single-layer SnSe supported on HfSiS; ML-r²SCAN+rVV10; unrelaxed work of separation W_sep: 0.38 J/m2
Ta3B4 [Immm]; ML-r²SCAN; average linear thermal expansion coefficient at 300 K: 5.2 10⁻⁶/K